In place of calculations or measurements, all entries below give a machine-learned model's estimate of what the named method would yield. Some random noise has been added.

Our surrogate DFT-HSE06 estimate of the binding energy (positive if they attract) (between neutral defects) for a Li_Hf-Ru_i pair in o-HfO2 (#29) is 6.1 eV.
For the binding energy of the complex for neutral defects (positive = bound) for a pair made of the sodium interstitial and a substitutional fluorine dopant in germanium, the surrogate DFT-HSE06 value is 1.47 eV.
Entry for a single Al atom replacing Ge at an interface site in the Al (fcc)/Ge (100) stack (remark: an idealized interface): surrogate DFT-r2SCAN interface segregation energy (referenced to the dopant inside the semiconductor, negative if the best interface site attracts it) = about -0.3 eV.
Entry for the dopant-decorated vacancy Al2V in germanium with an interstitial B atom attached: surrogate DFT-HSE06 interstitial detachment energy (cost of moving the added interstitial far from the cluster, all species neutral) = 5.0 eV.
In this work, the interfacial dopant segregation energy for Ge occupying one Si site at the interface of ErAu on Si (111) (remark: an idealized interface) at the surrogate DFT-r2SCAN level is -0.4 eV.
The table lists the surrogate DFT-HSE06 total binding energy for a vacancy decorated with one Be and one Si on adjacent substitutional sites in diamond-cubic Ge (Fd-3m) (remark: all defects neutral) as about 0.4 eV.
Note on the Li-P pair (Li_Si–P_Si) in zinc-blende SiGe (ordered alloy): binding energy (neutral defects, energy cost of separating the pair) with surrogate DFT-HSE06 is about 1.6 eV.
When In substituting for Si at an interface site in the CaSi (CrB type)/SiGe (100) stack (remark: an idealized interface) is treated with surrogate DFT-r2SCAN, the interfacial dopant segregation energy is -1.1 eV.
